Q: What does an ML model of the study of adsorption in HSE06 (starting from r²SCAN's structures) give for a (100)-oriented Ce$_3$Y$_3$SiGe$_7$Te$_3$O$_{22}$ surface (space group Cmcm)?
A: The ΔE_O* (HSE06) is 1.15 eV.